the a-Hf0.8Sc0.2O1.9/InGaSb2 interface was studied in ML-r2SCAN with hybrid band edges (remark: a learned potential made the glass; this method failed a lab check), where its electron injection barrier equals 2.97 eV.
the NbRh–GaN(10-10) interface was studied in ML-r2SCAN with HSE06 band edges (remark: this method failed a lab check), where its Ec − EF at the interface equals 0.80 eV.